Machine-learned estimates follow: all values approximate what the named method would give, and none is a calculation or measurement. Some random noise has been added.

The ML-estimated r2SCAN number for the segregation energy (minimum dopant energy over interface sites minus its energy within the semiconductor) of the boron-on-Si substitution at an interface site in the ScRh₃ (relaxed from COD 2310176)/Si (110) stack (remark: an idealized interface) is -0.6 eV.
At the ML-estimated r2SCAN level, the work of separation (relaxed, with the impurity staying on whichever surface gives the lower energy) for Y₂Si₂O₇ (110) (thortveitite structure) coated with Pt (001), with hydrogen at a dose of 7.6e14 cm^-2 at the boundary (remark: not checked against measurements) is 0.34 J m⁻².
The short answer is that the ML-estimated r2SCAN+rVV10 work of separation (relaxed separated slabs minus the joined interface, per unit area, with the impurity on its preferred side) for an interface holding 2.7 atoms of fluorine per square nanometre between Ga (010) and ThO₂ (110) (fluorite structure) (remark: this method failed a lab check: a work of adhesion's change between two substrates) is about 1.4 J m⁻².
The binding energy (neutral pair from neutral constituents, positive = bound) that ML-estimated HSE06 assigns to a defect pair of the Cu interstitial and the W interstitial in zinc-blende SiGe (ordered alloy structure) is 0.38 eV.
The ML-estimated HSE06 binding energy (neutral defects, energy cost of separating the pair) for the (Bi_Ge + Au_i) complex in zinc-blende SiGe (F-43m, ordered mixed crystal) is 0.41 eV.
The ML-estimated r2SCAN+rVV10 relaxed work of adhesion for Re (0001) in contact with PdSi (011) (MnP structure) across an interface containing 5.7 chlorine atoms per square nanometre (remark: this method has passed no lab check, and failed one on pairs that react) is 0.98 J m⁻².
Q: What is the ML-estimated HSE06 association energy (neutral pair from neutral constituents, energy released on pairing) for a vacancy of In next to interstitial vanadium in CuAu-I ordered InGaAs2 (P-4m2, an ordered alloy)? A: 3.38 eV.
Property: dopant segregation energy (positive if the dopant prefers the semiconductor interior to every interface site); system: the selenium-on-Si substitution placed at the Rh₂Sb-on-Si (001) interface (remark: an idealized interface); ML-estimated r2SCAN value: -1.8 eV.
Here the relaxed work of separation (impurity left on the energetically preferred surface) for the Bi (0001)/B-terminated W₂B (001) (CuAl2 structure) interface after the addition of 13.8 sulfur atoms per square nanometre (remark: not checked against measurements) is given by ML-estimated r2SCAN as about 0.02 J m⁻².
We consider a vacancy of Al next to interstitial Li in theta-Al2O3 (C2/m), for which the ML-estimated HSE06 Eb (> 0 is attractive) for neutral defects is about 7.5 eV.
Question: For an overlayer of Pt (001) on SrF₂ (111) (fluorite structure) with oxygen at an areal density of 2.6 nm^-2 at the buried interface (remark: this method failed a lab check: a work of adhesion's change between two substrates), what is the relaxed film-substrate work of separation in ML-estimated r2SCAN+rVV10? Answer: 0.5 J m⁻².
With the ML-estimated r2SCAN functional, the segregation energy per dopant atom for an interstitial zirconium atom at the interface between a-Al₀.₉Mg₀.₁O₁.₄₅ and SiGe (001) (remark: an idealized interface; a learned potential made the glass) works out to -3.72 eV.
For a film of Pt (001) on Li-terminated LiAlO₂ (101) (γ-LiAlO2 structure) with 4.0e14 silicon atoms per square centimetre at the interface (remark: not checked against measurements), the ML-estimated r2SCAN relaxed film-substrate work of separation is 1.47 J m⁻².
